Predictions of a model fitted to DFT for materials that may not exist.

Within ML-r²SCAN, Sr₂Ge₃ZnGa₄ (space group P4̄m2, No. 115) is found to have a K/G of 2.5. Cu₂Zn₃Ga (space group P3̄m1, No. 164) was studied in ML-r²SCAN, where its K/G equals 3.3. Zr₄CuIr (space group I422, No. 97) was studied in ML-r²SCAN, where its K/G equals 4.9. Within ML-r²SCAN, In₂Fe₅BiPt₃ (space group Pnma, No. 62) is found to have a K/G of 3.2. Within ML-r²SCAN, Sr₂ZnGe (space group P2₁/m, No. 11) is found to have a K/G of 1.4. TiTa₅Nb₄ (space group P4/mmm, No. 123) was studied in ML-r²SCAN, where its K/G equals 3.7. ZrY₃C₂As₂ (space group P3m1, No. 156) was studied in ML-r²SCAN, where its K/G equals 1.8. Ag7Ge (space group Fm-3m) was studied in ML-r²SCAN, where its K/G equals 3.9. Be₅W(PO₄)₆ (space group P1, No. 1) was studied in ML-r2SCAN+U, where its K/G equals 1.3. CrCoZn (space group P21/m) was studied in ML-r²SCAN, where its K/G equals 1.8. Fe(GaF₄)₂ (space group C2/m, No. 12) was studied in ML-r2SCAN+U+rVV10, where its K/G equals 2.6. Within ML-r²SCAN, SrPtAuFe₅ (space group Imm2, No. 44) is found to have a K/G of 2.4. Within ML-r2SCAN+rVV10, Sr2FeCo (space group R3m) is found to have a K/G of 2.3. SrAl₂Te₅AsSe₂ (space group P4/nnc, No. 126) was studied in ML-r2SCAN+rVV10, where its K/G equals 2.0. Within ML-r²SCAN, CeAlGa₆B₅ (space group P6/mmm, No. 191) is found to have a K/G of 1.7. InS (space group Fm-3m) was studied in ML-r2SCAN+rVV10, where its K/G equals 3.5. ordered TbSn₁.₅Ge₀.₅Rh₃ (space group R3̄, No. 148) was studied in ML-r²SCAN, where its K/G equals 3.0. MoCoP2 (space group P63/mmc) was studied in ML-r²SCAN, where its K/G equals 1.6. Within ML-r2SCAN+rVV10, Y₆GaSe₄S (space group C2/m, No. 12) is found to have a K/G of 1.6. Within ML-r2SCAN+rVV10, Na2NdInO (space group P321) is found to have a K/G of 1.8. Within ML-r²SCAN, Sr₂Mg₄Sn₃Sb (space group P4̄m2, No. 115) is found to have a K/G of 2.0. Within ML-r2SCAN+rVV10, La₄AsTe₃ (space group R3̄m, No. 166) is found to have a K/G of 2.0. La₈In₄Ni₃Pt (space group P4/mmm, No. 123) was studied in ML-r²SCAN, where its K/G equals 3.1. Within ML-r²SCAN, PdPtAl₃ (space group P3m1, No. 156) is found to have a K/G of 1.9. Within ML-r2SCAN+U, CaMnHf₂O₆ (space group P4₂mc, No. 105) is found to have a K/G of 2.0. ScTaCo₂BiSb (space group I4̄, No. 82) was studied in ML-r²SCAN, where its K/G equals 1.8. Within ML-r²SCAN, Ca₅Au₂Ge₂ (space group Cmce, No. 64) is found to have a K/G of 2.2. Within ML-r2SCAN+rVV10, Sc3Te4 (space group I-43d) is found to have a K/G of 1.9. VCrMnPt (space group Pmmm) was studied in ML-r²SCAN, where its K/G equals 1.6. Within ML-r²SCAN, Y₆MgIn₅Te₁₀ (space group Pm, No. 6) is found to have a K/G of 1.8. Within ML-r2SCAN+rVV10, C7H7N2O8Zn (space group P-1) is found to have a K/G of 2.2. SrScIn3 (space group I4mm) was studied in ML-r²SCAN, where its K/G equals 2.0.